Estimates, from a fitted model

# ML-estimated heat of formation [eV/atom]; ML-estimated volume per atom [Å³]
potassium gallium mercury chloride K<sub>2</sub>Ga<sub>4</sub>HgCl<sub>15</sub> | -1.50, 28.7
AuBrO | -0.10, 20.8
intermetallic EuIn<sub>2</sub>Pd | -0.71, 23.4
molybdenum magnesium selenide MoMgSe<sub>4</sub> | -0.69, 24.9
intermetallic Be<sub>2</sub>Sn | 0.09, 15.27
cesium potassium iodide Cs<sub>2</sub>KI<sub>3</sub> | -1.76, 48.2
intermetallic HfZn<sub>16</sub> | -0.13, 15.16
platinum rhodium sulfide Pt<sub>0.8924</sub>Rh<sub>0.0776</sub>S<sub>2</sub> | -0.37, 18.41
Ca2MoO4 (space group Fd-3m) | -2.82, 12.90
sodium lead chloride Na<sub>2</sub>PbCl<sub>4</sub> (space group P4/mmm) | -1.68, 26.4
intermetallic LaEu | -0.05, 43.4
neodymium bismuth selenide NdBiSe | -1.46, 27.8
K<sub>2</sub>PbCl<sub>6</sub> (potassium hexachloroplumbate) | -1.51, 28.7
intermetallic Mn<sub>6</sub>Ni | -0.08, 12.89
GeBr<sub>3</sub> | -0.72, 33.8
intermetallic Nb<sub>0.99</sub>Zr<sub>0.01</sub> | -0.04, 18.20
thallium copper telluride TlCuTe | -0.21, 25.7
silver gallium selenide AgGa<sub>5</sub>Se<sub>8</sub> (space group P-42m) | -0.68, 24.4
holmium zirconium oxide Ho<sub>2</sub>Zr<sub>2</sub>O<sub>7</sub> | -3.84, 13.05
dysprosium holmium manganese oxide Dy<sub>0.84</sub>Ho<sub>0.16</sub>MnO<sub>3</sub> | -3.03, 11.66
MoC | -0.19, 10.25
Sr<sub>9</sub>Ca<sub>4</sub>H<sub>2</sub>S<sub>14</sub> | -2.19, 24.3
Ga1.6888B2.5332C | -0.05, 10.18
strontium gold fluoride SrAu<sub>2</sub>F<sub>8</sub> | -1.98, 16.14
H<sub>3</sub>GaN<sub>2</sub> | -0.36, 9.88
BiNO<sub>4</sub> | -0.66, 13.26
TaB3 | -0.58, 8.83
lithium sodium fluoride Li<sub>0.06</sub>Na<sub>0.94</sub>F | -2.99, 12.24
PbBr<sub>4</sub> (lead tetrabromide) | -0.56, 36.1
Mn2.5Cr0.5O4 | -2.12, 10.78
F<sub>4</sub>Mn | -2.33, 12.35